A fitted model's guesses (not simulated directly).

BaSbOF5 in Pbcm | ML-r²SCAN | modulus of hydrostatic compression 41 GPa
ScCu8IrW in P21/m | ML-r²SCAN | modulus of hydrostatic compression 175 GPa
Fe₄CO in Pnc2 | ML-r²SCAN | modulus of hydrostatic compression 176 GPa
strontium vanadium copper oxide SrVCu₃O₇ in I4₁22 | ML-r2SCAN+U | modulus of hydrostatic compression 86 GPa
potassium sodium aluminum antimonide K₂NaAlSb₂ in Ibam | ML-r2SCAN+rVV10 | modulus of hydrostatic compression 21 GPa
Zn7CrIn7B in Fm-3m | ML-r²SCAN | modulus of hydrostatic compression 62 GPa
La2NiSb2 in P63mc | ML-r2SCAN+rVV10 | modulus of hydrostatic compression 73 GPa
SmScZn₂In₂Se₄S₄ in Imma | ML-r2SCAN+rVV10 | modulus of hydrostatic compression 70 GPa
VZrZn₃ intermetallic in Cmcm | ML-r²SCAN | modulus of hydrostatic compression 111 GPa
Sr2LaBiO6 in R-3 | ML-r²SCAN | modulus of hydrostatic compression 108 GPa
lanthanum palladium copper antimonide LaPd₂CuSb in I4̄m2 | ML-r²SCAN | modulus of hydrostatic compression 104 GPa
SnH₆O₂F₆ in Pc | ML-r2SCAN+rVV10 | modulus of hydrostatic compression 24 GPa
PtGeSn₄ in P2₁/m | ML-r²SCAN | modulus of hydrostatic compression 68 GPa
WCo₃ intermetallic in R3̄m | ML-r²SCAN | modulus of hydrostatic compression 259 GPa
MgPd₂Cr₃ intermetallic in Immm | ML-r²SCAN | modulus of hydrostatic compression 104 GPa
C₁₂F₁₄O₂ in P1̄ | ML-r2SCAN+rVV10 | modulus of hydrostatic compression 12 GPa